# Values estimated by a neural network (not first-principles results)

## La0.6Mg0.4O0.79N0.34 gate dielectric on 4H-SiC
ML-r2SCAN with hybrid band edges results
remark: a learned potential made the glass; this method failed a lab check
electron barrier: -0.41 eV

## La0.8Sm0.2O1.5 gate dielectric on 1L MoSe2
ML-r2SCAN with hybrid band edges results
remark: a learned potential made the glass; this method failed a lab check; 4f levels left out
electron barrier: 3.32 eV

## Ga0.7Ti0.3O1.65 gate dielectric on 1L MoSe2
ML-r2SCAN with hybrid band edges results
remark: a learned potential made the glass; this method failed a lab check
electron barrier: 0.57 eV

## amorphous Hf0.6Ca0.4O1.6 on GaP
ML-r2SCAN with hybrid band edges results
remark: a learned potential made the glass; this method failed a lab check
electron barrier: 1.51 eV

## amorphous Hf0.5Si0.5O1.45N0.36 on GaN
ML-r2SCAN with hybrid band edges results
remark: a learned potential made the glass; this method failed a lab check
electron barrier: 2.38 eV

## P0.5In0.5O1.22N0.52 gate dielectric on 1L WSe2
ML-r2SCAN with hybrid band edges results
remark: a learned potential made the glass; this method failed a lab check
electron barrier: -0.06 eV

## Be0.5Si0.5O0.91N0.39 gate dielectric on InSb
ML-r2SCAN with hybrid band edges results
remark: a learned potential made the glass; this method failed a lab check
electron barrier: 4.33 eV

## amorphous Be0.8Ga0.2O1.1 on monolayer MoS2
ML-r2SCAN with hybrid band edges results
remark: a learned potential made the glass; this method failed a lab check
electron barrier: 2.63 eV